Estimates from a network trained on simulations

Q: What does ML-r²SCAN+rVV10 give for I4/mmm Ba4Sb2O(001) on Pm-3m CsCl(110)?
A: The interface dipole potential is 0.95 eV.

Q: What does ML-r²SCAN+rVV10 give for a P2$_{1}$/m hafnium triselenide (001)/F$\bar{4}$3m boron nitride (110) junction?
A: The interface dipole potential is -0.24 eV.

Q: What does ML-r²SCAN+rVV10 give for a R$\bar{3}$m LiRhO$_{2}$(10$\bar{1}$4)/F$\bar{4}$3m indium phosphide (100) junction?
A: The interface dipole potential is -0.62 eV.

Q: What does ML-r²SCAN+rVV10 give for an I4/mmm indium(101)/P$\bar{3}$m1 praseodymium(III) oxide (0001) junction?
A: The interface dipole potential is 0.66 eV.

Q: What does ML-r²SCAN+rVV10 give for an Imm2 Cu$_{2}$SnTe$_{3}$(121)/F$\bar{4}$3m gallium nitride (110) junction?
A: The interface dipole potential is -0.04 eV.

Q: What does ML-r²SCAN+rVV10 give for Fm-3m SrF2(110) on Fm-3m PbS(100), fit 3?
A: The interface dipole potential is -0.92 eV.

Task: estimate the ML-r²SCAN+rVV10 result for a P$\bar{4}$m2 InGaSb$_{2}$(100) [zincblende (110)]/P2/c scandium tantalate (010) junction.
Answer: interface dipole potential 0.30 eV

Q: What does ML-r²SCAN+rVV10 give for P4/nmm LaOF(100) on R-3c GaF3(11-20), fit 2?
A: The interface dipole potential is -3.01 eV.

Q: What does ML-r²SCAN+rVV10 give for I-42d ZnGeAs2(100) on P63/mmc BaAgSb(10-10)?
A: The interface dipole potential is 0.74 eV.

Q: What does ML-r²SCAN+rVV10 give for a Pm$\bar{3}$m trinickel silicide (100)/P6$_{3}$/mmc molybdenum diselenide (0001) junction?
A: The interface dipole potential is 0.49 eV.

Task: estimate the ML-r²SCAN+rVV10 result for a Fm$\bar{3}$m titanium carbide (100)/Fm$\bar{3}$m lithium antimonide (111) junction.
Answer: interface dipole potential 1.63 eV

Q: What does ML-r²SCAN+rVV10 give for Pm-3m KTaO3(100) on R-3c InBO3(10-11), fit 2?
A: The interface dipole potential is -1.94 eV.

Q: What does ML-r²SCAN+rVV10 give for a Fm$\bar{3}$m calcium fluoride (111)/I$\bar{4}$2d silver aluminum selenide (103) junction?
A: The interface dipole potential is -1.43 eV.

Task: estimate the ML-r²SCAN+rVV10 result for a Pmn2$_{1}$ Cu$_{2}$HgSiS$_{4}$(010)/C2/m gallium telluride (20$\bar{1}$) junction.
Answer: interface dipole potential 0.16 eV

Task: estimate the ML-r²SCAN+rVV10 result for a Fm$\bar{3}$m xenon(110)/R$\bar{3}$c indium fluoride (10$\bar{1}$4) junction.
Answer: interface dipole potential -0.51 eV

Task: estimate the ML-r²SCAN+rVV10 result for a P$\bar{3}$1m lithium hexafluorozirconate (10$\bar{1}$0)/P3$_{1}$21 gallium phosphate (0001) junction.
Answer: interface dipole potential -1.95 eV

Task: estimate the ML-r²SCAN+rVV10 result for a Pnma cesium sulfide (001)/I$\bar{4}$2d copper gallium diselenide (110) junction.
Answer: interface dipole potential -2.42 eV

Task: estimate the ML-r²SCAN+rVV10 result for a Fm$\bar{3}$m potassium iodide (100)/P4/nmm bismuth oxyiodide (001) junction, coincidence cell 2.
Answer: interface dipole potential 0.02 eV

Task: estimate the ML-r²SCAN+rVV10 result for a Fm$\bar{3}$m cesium hexachlorostannate (111)/I$\bar{4}$2d copper gallium diselenide (101) junction.
Answer: interface dipole potential -0.65 eV

Task: estimate the ML-r²SCAN+rVV10 result for a Fm$\bar{3}$m gold(111)/Fm$\bar{3}$m sodium telluride (111) junction, coincidence cell 2.
Answer: interface dipole potential 2.37 eV

Q: What does ML-r²SCAN+rVV10 give for a Pm$\bar{3}$m strontium zirconate (100)/R$\bar{3}$m Sr$_{3}$P$_{2}$O$_{8}$(0001) junction?
A: The interface dipole potential is 1.84 eV.

Task: estimate the ML-r²SCAN+rVV10 result for a Fm$\bar{3}$m lithium chloride (100)/I$\bar{4}$2d copper indium sulfide (110) junction, coincidence cell 2.
Answer: interface dipole potential -0.77 eV

Task: estimate the ML-r²SCAN+rVV10 result for a P6$_{3}$/mmc magnesium(0001)/Im$\bar{3}$ iridium triphosphide (100) junction.
Answer: interface dipole potential -1.41 eV

Task: estimate the ML-r²SCAN+rVV10 result for a Cmcm zirconium digermanide (010)/Fm$\bar{3}$m rubidium chloride (100) junction.
Answer: interface dipole potential 2.09 eV

Task: estimate the ML-r²SCAN+rVV10 result for a F$\bar{4}$3m zinc telluride (110)/Ia$\bar{3}$ lutetium oxide (100) junction.
Answer: interface dipole potential 0.96 eV

Q: What does ML-r²SCAN+rVV10 give for a P4$_{2}$/mnm ruthenium dioxide (100)/I4/mmm Cs$_{2}$HgO$_{2}$(001) junction?
A: The interface dipole potential is 2.87 eV.

Task: estimate the ML-r²SCAN+rVV10 result for I-42d CuInSe2(101) on P42/m La2Pd2O5(111).
Answer: interface dipole potential 0.94 eV

Task: estimate the ML-r²SCAN+rVV10 result for a F$\bar{4}$3m ScAuSn(100)/R$\bar{3}$c iron borate (10$\bar{1}$4) junction.
Answer: interface dipole potential -1.54 eV

Q: What does ML-r²SCAN+rVV10 give for a R$\bar{3}$m CuRhO$_{2}$(10$\bar{1}$4)/R$\bar{3}$c gallium oxide (0001) junction?
A: The interface dipole potential is -0.06 eV.

Task: estimate the ML-r²SCAN+rVV10 result for a P4/mmm MnIr(112)/P4$_{2}$/mnm tin dioxide (101) junction.
Answer: interface dipole potential -1.74 eV

Q: What does ML-r²SCAN+rVV10 give for a P$\bar{3}$m1 SrZn$_{2}$P$_{2}$(10$\bar{1}$1)/Fd$\bar{3}$m silicon(100) junction?
A: The interface dipole potential is -1.36 eV.

Q: What does ML-r²SCAN+rVV10 give for a Fm$\bar{3}$m lithium iodide (110)/Pbam red lead (100) junction?
A: The interface dipole potential is 0.19 eV.